Formula	Symmetry	Functional	Predicted band gap E_g [eV]
VInO2	P42/mmc, tetragonal	ML-HSE	0.0